Neural-network predictions (not calculations):

compound, space group, system, theory, remark, result
bilayer TcO3F, -, -, ML-r2SCAN+rVV10, this method failed a lab check, energy per unit area required to separate the layers 0.28 J m-2
CoGa4Ti5, #123, -, ML-r2SCAN, -, estimated bandgap energy 0.0 eV
non-crystalline Te-Zn-Ti-In-O (cation ratio Te:Zn:Ti:In = 54:22:20:4), -, -, ML-r2SCAN+rVV10, a learned potential made the glass, modulus of elasticity in tension 58 GPa
BO5PbV, #144, -, ML-r2SCAN, -, εs 20
YMg(110) deposited on rock-salt NbN(100), -, -, ML-r2SCAN+rVV10, this method failed a lab check, work per unit area to separate the interface into two free surfaces 2.3 J m-2
Be5S3Se2, I-4m2, interstitial S, ML-r2SCAN with HSE06 band edges, further charges may be stable, trap level Et − Ev (0/-1) 2.7 eV
Cr4F14PdV4Zn, #59, -, ML-HSE06, -, estimated bandgap energy 1.5 eV
CrF6In, #225, "(110) surface, from the bulk band edges", ML-r2SCAN+U, -, valence band maximum below the vacuum level 9.2 eV
Ag4F9Mg2, #15, -, ML-r2SCAN, -, incompressibility 69 GPa
Hf, P63/mmc, dilute Cu solute, ML-r2SCAN, -, solution energy E_sol (elemental solute reference) 0.7 eV
Ca5N20NiTi12, #156, -, ML-r2SCAN, -, incompressibility 198 GPa
amorphous Si78Mo17Ca5 oxynitride with 34% N, -, -, ML-r2SCAN with HSE06's shift, a learned potential made the glass; this method failed a lab check, estimated Tauc gap 3.7 eV
TcTiZr, #156, -, ML-r2SCAN, -, formation energy -0.3 eV/atom
non-crystalline Hf17.9P14.6O58.1N9.5, -, -, ML-r2SCAN+rVV10, a learned potential made the glass, formation energy per atom (E_form) -2.9 eV/atom
C4H5BrN2O4, #14, -, ML-r2SCAN+rVV10, -, effective mass of electrons 6 m_0
rock salt FK, -, -, ML-r2SCAN, -, εs 5.5
TbMg45Ga3Sn3, P3m1, (01-13) surface, ML-r2SCAN, -, surface formation energy 0.7 J m-2
Ba3GaN3, #14, "Ga/Ba site exchange, charge: 0", ML-r2SCAN, -, total energy change on exchanging the positions of two nearby atoms 3.4 eV
Au2GaSi2, #194, (10-11) surface, ML-RPBE, -, adsorption energy of atomic oxygen at the GGA-RPBE level -0.5 eV
GeI2Se2, #12, (100) surface, ML-r2SCAN+D4, -, surface formation energy 0.1 J m-2
As4Ca3Ga2, #58, -, ML-r2SCAN, -, hole effective mass mh* 0.3 m_0
O8RhSe2, #12, -, ML-HSE06, -, electronic part of the relative permittivity (εel) 4.0
Ir2O6Ru, #136, -, ML-PBEsol, -, formation energy -1.0 eV/atom
amorphous Sb14Ge23Se36S27, -, -, ML-r2SCAN+rVV10, a learned potential made the glass, modulus of elasticity in tension 18 GPa
Bi2Te3 monolayer in contact with RuAl(110), -, -, ML-r2SCAN+rVV10 with HSE06 band edges, this method failed a lab check, barrier height ΦBn -0.5 eV
non-crystalline Si31.3Y4.7O53.2N10.9, -, -, ML-r2SCAN, a learned potential made the glass, estimated bandgap with tail states 3.8 eV
F6KTlZr, #163, -, ML-r2SCAN, -, hole effective mass mh* 1.8 m_0
Ge4TeSe3, Pmn21, Ge on Te's site, "an ML model of the study of a defect (r2SCAN+rVV10, against HSE06's band edges)", further charges may be stable, mid-gap defect formation energy in the most favourable chemical-potential limit 0.8 eV
AgCl3Li, #139, -, ML-HSEsol, -, estimated bandgap energy 0.5 eV
Al0.8125Ga0.1875As0.875P0.125/In0.375Al0.625As0.8125Sb0.1875 on In0.25Al0.75Sb(001), -, -, ML-HSE06 + SOC, this method failed a lab check, valence-band offset (Al0.8125Ga0.1875As0.875P0.125 minus In0.375Al0.625As0.8125Sb0.1875) -0.1 eV
AlLi2Se4Y, #121, -, ML-r2SCAN, -, εs 16
Ba2GaLaSe6, #36, at 300 K, ML-r2SCAN+rVV10, -, isotopically pure lattice thermal conductivity 0.9 W/(m·K)